Estimates for ideal, clean interfaces

At the ML-estimated r2SCAN+rVV10 level, a cubic Ta3Al2C(110)/antifluorite K2S(110) junction (remark: this method failed a lab check: work of separation) shows a work of interfacial separation of 1.11 J m-2. According to ML-estimated r2SCAN+rVV10, a hexagonal Ti2InN(10-10)/rhombohedral Y2C(0001) junction has a work of interfacial separation of 1.52 J m-2. According to ML-estimated r2SCAN+rVV10, P4/mmm CoPt(001) on P42/mnm RuO2(101) has a work of interfacial separation of 3.38 J m-2. According to ML-estimated r2SCAN+rVV10, a hexagonal WN(10-12)/orthorhombic Li2PdO2(001) junction (remark: this method failed a lab check: work of separation) has a work of interfacial separation of 1.74 J m-2. At the ML-estimated r2SCAN+rVV10 level, a B2 YbIn(110)/rhombohedral Cs2O(0001) junction (remark: this method failed a lab check: work of separation) shows a work of interfacial separation of 0.6 J m-2. According to ML-estimated r2SCAN+rVV10, an orthorhombic VB(010)/cubic TiNiSn(100) junction (remark: this method failed a lab check: work of separation) has a work of interfacial separation of 3.78 J m-2. At the ML-estimated r2SCAN+rVV10 level, a full-Heusler Co2FeAl(110)/orthorhombic CrB(111) junction shows a work of interfacial separation of 4.29 J m-2. According to ML-estimated r2SCAN+rVV10, a tetragonal VNi3(101)/rhombohedral TlSbTe2(10-14) junction (remark: this method failed a lab check: work of separation) has a work of interfacial separation of 3.04 J m-2. At the ML-estimated r2SCAN+rVV10 level, C2/m BaBiO3(10-1) on I-42d AgAlTe2(110) shows a work of interfacial separation of 1.55 J m-2. At the ML-estimated r2SCAN+rVV10 level, a hexagonal Ti(10-10)/triclinic Mg2V2O7(001) junction (remark: this method failed a lab check: work of separation) shows a work of interfacial separation of 2.29 J m-2. According to ML-estimated r2SCAN+rVV10, an AlB2-type YbSi2(10-11)/face-centered cubic Ac(111) junction has a work of interfacial separation of 1.89 J m-2. According to ML-estimated r2SCAN+rVV10, a film of Be(0001) on CaF2(110) (remark: this method failed a lab check: a work of adhesion's change between two substrates) has a work of separation (WoS) of 0.35 J m-2. At the ML-estimated r2SCAN+rVV10 level, Imma BaAg2(011) on I-42d AgAlTe2(101) (remark: this method failed a lab check: work of separation) shows a work of interfacial separation of 0.92 J m-2. According to ML-estimated r2SCAN+rVV10, Fm-3m Ac(111) on Fm-3m Rb2PtCl6(110) (remark: this method failed a lab check: work of separation) has a work of interfacial separation of 2.34 J m-2. At the ML-estimated r2SCAN+rVV10 level, a rhombohedral B13C2(01-15)/hexagonal Ti(10-10) junction shows a work of interfacial separation of 6.19 J m-2. At the ML-estimated r2SCAN+rVV10 level, a cubic CdF2(111)/cubic AlP(111)A junction shows a work of interfacial separation of 1.89 J m-2. At the ML-estimated r2SCAN+rVV10 level, an orthorhombic FeP2(010)/rhombohedral AlF3(11-20) junction shows a work of interfacial separation of 0.49 J m-2. At the ML-estimated r2SCAN+rVV10 level, P63/mcm Zr5Al3C(10-10) on I41/amd YSi2(001) shows a work of interfacial separation of 3.07 J m-2. According to ML-estimated r2SCAN+rVV10, an orthorhombic Ag2SO4(011)/orthorhombic perovskite BaTiO3(010) junction has a work of interfacial separation of 1.32 J m-2. At the ML-estimated r2SCAN+rVV10 level, a tetragonal Pt2Si(101)/trigonal Ni2In3(10-10) junction shows a work of interfacial separation of 2.62 J m-2. According to ML-estimated r2SCAN+rVV10, C2/m SrBi2O4(100) on F-43m SiC(100) has a work of interfacial separation of 1.52 J m-2. According to ML-estimated r2SCAN+rVV10, a cubic Pd3Sn(111)/tetragonal Ti3Ge(101) junction has a work of interfacial separation of 3.42 J m-2. At the ML-estimated r2SCAN+rVV10 level, an orthorhombic Nb2C(100)/cubic TiN(100) junction shows a work of interfacial separation of 2.91 J m-2. According to ML-estimated r2SCAN+rVV10, a face-centered cubic Pb(110)/hexagonal Co(10-11) junction has a work of interfacial separation of 2.29 J m-2. According to ML-estimated r2SCAN+rVV10, a tetragonal Ta2Si(101)/tetragonal BaTe3(101) junction (remark: this method failed a lab check: work of separation) has a work of interfacial separation of 1.98 J m-2. At the ML-estimated r2SCAN+rVV10 level, a CaCu5-type YCo5(0001)/delafossite PtCoO2(0001) junction shows a work of interfacial separation of 5.98 J m-2. According to ML-estimated r2SCAN+rVV10, a tetragonal NbTe4(100)/hexagonal CdS(10-10) junction (remark: this method failed a lab check: work of separation) has a work of interfacial separation of 0.3 J m-2. At the ML-estimated r2SCAN+rVV10 level, P63/mcm Zr5Si3(0001) on Fm-3m La(111) shows a work of interfacial separation of 2.53 J m-2. At the ML-estimated r2SCAN+rVV10 level, a cubic AuZn(100)/tetragonal Mo3B2(100) junction shows a work of interfacial separation of 3.92 J m-2. At the ML-estimated r2SCAN+rVV10 level, a hexagonal Re(10-10)/tetragonal GeO2(100) junction (remark: this method failed a lab check: work of separation) shows a work of interfacial separation of 3.48 J m-2. At the ML-estimated r2SCAN+rVV10 level, a film of Fe(110) on RuO2(110) (remark: this method has passed no lab check, and failed one on pairs that react) shows a work of separation (WoS) of 3.63 J m-2. According to ML-estimated r2SCAN+rVV10, a hexagonal AuSn(0001)/hexagonal TaB2(10-11) junction has a work of interfacial separation of 2.09 J m-2.